# Output of a DFT surrogate for possibly hypothetical materials

When trigonal Ag-Cd-Al compound Ag$_4$CdAl$_3$ [P3m1] is calculated with ML-DFT-r2SCAN, the stiffness coefficient c$_{13}$ is 64 GPa. We ran ML-r2SCAN+rVV10 on monoclinic LiVTe$_6$P$_2$ [P2$_1$/c] and found that its stiffness coefficient c$_{13}$ is 15 GPa. We ran ML-r2SCAN+rVV10 and r2SCAN on tetragonal silver hafnium telluride Ag$_4$HfTe$_4$ [I-42m] and found that its stiffness coefficient c$_{13}$ is 36 GPa. We ran ML-DFT-r2SCAN on monoclinic iron titanium oxide Fe$_4$Ti$_3$O$_{12}$ [Cm] and found that its stiffness coefficient c$_{13}$ is 126 GPa. When Zr5InNi7B9 [P4/mmm] is calculated with ML-DFT-r2SCAN, the stiffness coefficient c$_{13}$ is 127 GPa. When monoclinic magnesium holmium tantalum oxide Mg$_2$HoTaO$_6$ [P2$_1$/c] is calculated with ML-DFT-r2SCAN, the stiffness coefficient c$_{13}$ is 102 GPa. We ran ML-DFT-r2SCAN on tetragonal zirconium palladium arsenide ZrPd$_7$As$_2$ [I4/mmm] and found that its stiffness coefficient c$_{13}$ is 137 GPa. We ran ML-DFT-r2SCAN on tetragonal Sr-Sc-Pd-Ga compound Sr$_2$ScPd$_4$Ga$_3$ [P-4m2] and found that its stiffness coefficient c$_{13}$ is 73 GPa. We ran ML-DFT-r2SCAN on Cu2Al13 [P-1] and found that its stiffness coefficient c$_{13}$ is 71 GPa. We ran ML-r2SCAN+U on CaV5O7 [P21/c] and found that its stiffness coefficient c$_{13}$ is 118 GPa. When ScNbRh2Bi2 [Pmn21] is calculated with ML-DFT-r2SCAN, the stiffness coefficient c$_{13}$ is 94 GPa. When hexagonal Ce-Ir-Ga compound CeIr$_3$Ga$_2$ [P6/mmm] is calculated with ML-DFT-r2SCAN, the stiffness coefficient c$_{13}$ is 136 GPa. We ran ML-DFT-r2SCAN on Ca3Al4Si2 [R-3] and found that its stiffness coefficient c$_{13}$ is 30 GPa. When monoclinic titanium iridium selenide Ti$_5$IrSe$_7$ [Cm] is calculated with ML-DFT-r2SCAN, the stiffness coefficient c$_{13}$ is 46 GPa. We ran ML-DFT-r2SCAN on orthorhombic BaYSiBPt$_8$ [Pmmm] and found that its stiffness coefficient c$_{13}$ is 121 GPa. When monoclinic Ce$_3$CoGeAu$_4$S$_9$ [Cm] is calculated with ML-r2SCAN and HSE06, the stiffness coefficient c$_{13}$ is 38 GPa.